Machine-learning estimates, not calculations

At the ML-r2SCAN+rVV10 level, Ti(10-11) on top of SiO2(100) [I-42d] (remark: this method failed a lab check: work of separation) shows a work of separation of 3.13 J/m².

At the ML-r2SCAN+rVV10 level, NdGaO3(001) on top of BaSrTi2O6(100) [perovskite (110)] shows a work of separation of 2.93 J/m².

According to ML-r2SCAN+rVV10, V3B2(110) on top of BaZrO3(110) (remark: this method failed a lab check: work of separation) has a work of separation of 2.6 J/m².

At the ML-r2SCAN+rVV10 level, P63/mmc AlTi4N3(0001) on P-3m1 Co2AlSi2(0001) shows a work of separation of 4.56 J/m².

According to ML-r2SCAN+rVV10, F-43m ScNiSb(110) on Cmc21 BaMgF4(010) has a work of separation of 0.86 J/m².

At the ML-r2SCAN+rVV10 level, Ca(110) on top of MgGeP2(101) (remark: this method failed a lab check: work of separation) shows a work of separation of 2.12 J/m².

At the ML-r2SCAN+rVV10 level, TaRu(101) on top of Ti5Se4(110) shows a work of separation of 2 J/m².

At the ML-r2SCAN+rVV10 level, BP(111)B on top of hexagonal MoS2(0001) shows a work of separation of 0.47 J/m².

According to ML-r2SCAN+rVV10, Th(111) on top of ThTe(110) has a work of separation of 1.82 J/m².

At the ML-r2SCAN+rVV10 level, a film of Cu3Au(111) on Ti-terminated 211 MAX-structured Ti2AlC(0001) (remark: this method has passed no lab check, and failed one on pairs that react) shows a work of separation of 4.12 J/m².

At the ML-r2SCAN+rVV10 level, YPt3(111) on top of CuAu3(110) shows a work of separation of 2.79 J/m².

According to ML-r2SCAN+rVV10, PdAs2(110) on top of HfB2(10-11) has a work of separation of 2.43 J/m².

According to ML-r2SCAN+rVV10, Fm-3m Co2MnSi(110) on P4/nmm LaSF(001) (remark: this method failed a lab check: work of separation) has a work of separation of 1.3 J/m².

At the ML-r2SCAN+rVV10 level, SrZnO2(001) on top of NiFe2O4(100) [spinel (110)] shows a work of separation of 1.93 J/m².

At the ML-r2SCAN+rVV10 level, Zr2InN(0001) on top of PtSi(101) shows a work of separation of 4.3 J/m².

At the ML-r2SCAN+rVV10 level, Ni3C(01-12) on top of Ta5N6(0001) shows a work of separation of 4 J/m².

According to ML-r2SCAN+rVV10, Nb2C(100) on top of RuSb2(010) (remark: this method failed a lab check: work of separation) has a work of separation of 2.37 J/m².

According to ML-r2SCAN+rVV10, Zr2InN(0001) on top of ZnCN2(110) (remark: this method failed a lab check: work of separation) has a work of separation of 2.08 J/m².

According to ML-r2SCAN+rVV10, hexagonal C(0001) on top of Ti2AlC(0001) has a work of separation of 2.7 J/m².

At the ML-r2SCAN+rVV10 level, Pm-3m TiRe(100) on Pnma YCuS2(100) (remark: this method failed a lab check: work of separation) shows a work of separation of 1.98 J/m².

At the ML-r2SCAN+rVV10 level, R-3c Ni3C(01-12) on P6/mmm ScB2(10-11) shows a work of separation of 4.06 J/m².

According to ML-r2SCAN+rVV10, RuB2(001) on top of MgAu(100) has a work of separation of 3 J/m².

At the ML-r2SCAN+rVV10 level, a film of Li(110) on α-MoB-structured MoB(112) (remark: this method has passed no lab check, and failed one on pairs that react) shows a work of separation of 2.39 J/m².

At the ML-r2SCAN+rVV10 level, hexagonal Co(0001) on top of CuPN2(100) (remark: this method failed a lab check: work of separation) shows a work of separation of 2.68 J/m².

At the ML-r2SCAN+rVV10 level, I4/mmm WSi2(110) on Fm-3m Co2MnSi(111) shows a work of separation of 4.25 J/m².

According to ML-r2SCAN+rVV10, P4/mbm Mo3B2(100) on Ibam Ba2ZnSb2(011) (remark: this method failed a lab check: work of separation) has a work of separation of 1.96 J/m².

At the ML-r2SCAN+rVV10 level, NaYS2(10-14) on top of tetragonal HfO2(001) shows a work of separation of 0.74 J/m².

According to ML-r2SCAN+rVV10, V2B3(111) on top of LaP(100) (remark: this method failed a lab check: work of separation) has a work of separation of 1.66 J/m².

At the ML-r2SCAN+rVV10 level, a film of Ti(0001) on Al-terminated γ-LiAlO2-structured LiAlO2(101) (remark: this method failed a lab check: a work of adhesion's change between two substrates) shows a work of separation of 2.57 J/m².

According to ML-r2SCAN+rVV10, Ta(110) on top of Mg2V2O7(001) (remark: this method failed a lab check: work of separation) has a work of separation of 2.36 J/m².

At the ML-r2SCAN+rVV10 level, NiAl(110) on top of monoclinic Ga2O3(100) (remark: this method failed a lab check: work of separation) shows a work of separation of 1.06 J/m².

At the ML-r2SCAN+rVV10 level, P63/mmc CaIn2P2(10-10) on Fm-3m NaCl(110) shows a work of separation of 0.33 J/m².